These calculated values have been blurred a little, so none is exact

Task: estimate the approximate HSE06 result for Zr on the La site in hexagonal La2O3 (P-3m1).
Answer: transition level below conduction band (+1/-1) 0.64 eV

Q: What does approximate HSE06 give for Li on the Zn sublattice and a vacancy left by a missing Zn atom on neighbouring sites in wurtzite ZnO (P63mc) (remark: Li_Zn–v_Zn(+1) can rearrange into a lower defect)?
A: The charge transition level (+1/0) below the conduction band minimum is 2.99 eV.

Q: What does approximate HSE06 give for the 1NN complex of O occupying one N site with the Al monovacancy in wurtzite AlN?
A: The +1/0 level below the conduction band minimum is 4.36 eV.

Task: estimate the approximate HSE06 result for the Mg_Ga substitutional defect in the first coordination shell of a single F atom replacing O in β-Ga2O3 (C2/m).
Answer: depth of the +1/0 level below the CBM 3.19 eV

Task: estimate the approximate HSE06 result for a nearest-neighbor pair of a vacant F site and a La_Ca substitution in fluorite CaF2.
Answer: depth of the +1/0 level below the CBM 2.2 eV

Task: estimate the approximate HSE06 result for Al on C's site next to Sn on C's site in cubic diamond (C).
Answer: +1/0 thermodynamic level below the CBM 1.95 eV

Q: What does approximate HSE06 give for B on Si's site next to N on O's site in hafnon, HfSiO4 (remark: B_Si–N_O(+1) has rearranged away from the named sites)?
A: The E_C − ε(+1/-1) is 4.77 eV.

Q: What does approximate HSE06 give for the H_i-O_i complex in cubic In2O3?
A: The charge transition level (+2/+1) below the conduction band minimum is 2.74 eV.

Q: What does approximate HSE06 give for the nearest-neighbour configuration of O occupying one N site and a vacant N site in cubic BN (remark: O_N–v_N can rearrange into a lower defect; at or just beyond a band edge in HSE06)?
A: The charge transition level (+3/+2) below the conduction band minimum is 5.63 eV.

Q: What does approximate HSE06 give for substitutional Al on the Si site with B on the Si sublattice as its nearest neighbour in c-Si?
A: The -1/-2 thermodynamic level below the CBM is 1.03 eV.

Task: estimate the approximate HSE06 result for an O interstitial beside substitutional Zr on the Si sublattice in alpha-quartz SiO2 (P3221).
Answer: E_C − ε(+1/0) 6.52 eV

Q: What does approximate HSE06 give for Hf vacancy in polar orthorhombic HfO2 (remark: the host may rearrange around v_Hf(-1); v_Hf can rearrange into a lower defect)?
A: The transition level below conduction band (-1/-2) is 4.7 eV.

Q: What does approximate HSE06 give for a nearest-neighbor pair of Zn in place of one Ga atom and a N_O substitution in crystalline InGaZnO4, with Ga and Zn ordered in rows (remark: N_O–Zn_Ga(+3) may not be converged; the host may rearrange around N_O–Zn_Ga(+2))?
A: The CBM-referenced depth of ε(+3/+2) is 1.47 eV.